A fitted model's guesses for known or invented materials (not calculations):

| crystal | symmetry | case | functional | specific surface energy [J/m^2] |
|---|---|---|---|---|
| Al6NiW2O13Cl5 | P-1, no. 2 | (100) slab | ML-r²SCAN+rVV10 | 0.7 |
| Ti3Bi2 | I4/mmm, no. 139 | (101) slab | ML-r2SCAN | 0.8 |
| Lu4Fe3InO16 | P2 | (011) surface | ML-r2SCAN | 1.0 |
| SrLiTaAl11Co2 | Pc | (010) surface | ML-r2SCAN | 1.3 |
| iron dioxide (FeO2) | Pbcn, no. 60 | (221) slab | ML-r2SCAN | 0.9 |
| Hg2CdSe3 | Cc, no. 9 | (33-1) slab | ML-r²SCAN+rVV10 | 0.4 |
| YCdScTe4 | Imma, no. 74 | (011) slab | ML-r²SCAN+rVV10 | 0.6 |
| PdC8S4F12 | P21/c, no. 14 | (013) slab | ML-r²SCAN+D4 | 0.1 |
| Hf2SiB | I41md | (116) surface | ML-r2SCAN | 2.2 |
| VCrCo2Au2 | P21/m, no. 11 | (10-1) slab | ML-PBEsol | 1.8 |
| Rb3Al12S4N10 | I-42m, no. 121 | (001) slab | ML-r²SCAN+rVV10 | 0.2 |
| Sn2OsSi2 | P4/mbm, no. 127 | (111) slab | ML-r2SCAN | 0.9 |
| Eu2YNbSiB4 | C2, no. 5 | (111) slab | ML-r2SCAN | 1.3 |
| Heusler Co2MnSn | - | (110) slab | ML-RPBE | 1.5 |
| Gd4GeO8 | Pnma, no. 62 | (100) slab | ML-r2SCAN | 1.0 |
| Dy4CuAgS2 | Pmma, no. 51 | (116) slab | ML-r²SCAN+rVV10 | 1.1 |
| Ca3CdSn12Te16 | I-4m2 | (116) surface | ML-r2SCAN | 0.2 |
| NaZrBi2P | P63/mcm, no. 193 | (10-11) slab | ML-r2SCAN | 0.4 |
| Ag8Mg16InAl7Te32 | I-42m, no. 121 | (101) slab | ML-r2SCAN | 0.4 |
| RbLuS2 | R-3m | (0001) surface | ML-r²SCAN+rVV10 | 0.6 |
| Hf5AuBi2 | I4/mcm, no. 140 | (102) slab | ML-r²SCAN+rVV10 | 1.6 |
| AgCuF3 | P21/c, no. 14 | (001) slab | ML-r²SCAN+U+rVV10 | 0.6 |
| Sc5Ge2 | C2/m, no. 12 | (110) slab | ML-r2SCAN | 1.3 |
| Si2Al | P-3m1, no. 164 | (01-11) slab | ML-r2SCAN | 0.9 |